Crystal & Symmetry & Theory & CBM effective mass [m_0] \\
\hline
monoclinic CaLa₄MnSe₆SO₅ & C2/c, #15 & ML-r2SCAN & 1.4 \\
monoclinic C₄H₁₄N₂O₁₀Cu₂Zr₂ & P2₁/c, #14 & ML-r²SCAN+U+rVV10 & 22 \\
triclinic C₁₁H₁₀S₄ & P-1, #2 & ML-r²SCAN+rVV10 & 4 \\
monoclinic RuV₂O₅ & Cc, #9 & ML-r²SCAN+U & 4 \\
monoclinic In₅Na₂O₁₂ & C2/m, #12 & ML-r2SCAN & 9 \\
orthorhombic Sr₅Sn₂As₃P₆ & Pbam, #55 & ML-r²SCAN+rVV10 & 0.4 \\
BaNaTeBrF3 & P21/c & ML-r²SCAN+rVV10 & 2.2 \\
orthorhombic Li₇BiSe₂ & Immm, #71 & ML-r2SCAN & 0.3 \\
triclinic LiHg(HF₂)F₄ & P-1, #2 & ML-r2SCAN & 4 \\
monoclinic Cu₃(TeO₃)₂F₂ & C2/m, #12 & ML-r²SCAN+rVV10 & 6 \\
trigonal AgBiCoF₆ & P-31c, #163 & ML-r²SCAN+U & 1.0 \\
monoclinic PbSrBr₄ & C2/m, #12 & ML-r²SCAN+rVV10 & 0.6 \\
monoclinic Sr₂Cd₂As₃ & C2/m, #12 & ML-r²SCAN+rVV10 & 0.22 \\
rhombohedral Fr₂O & R-3m, #166 & ML-r²SCAN+rVV10 & 0.27 \\
triclinic K₄Li₄Sc₃Br₁₇ & P-1, #2 & ML-r²SCAN+rVV10 & 10 \\
triclinic ZnCdIn₂B₂Se₈ & P-1, #2 & ML-r²SCAN+rVV10 & 0.24 \\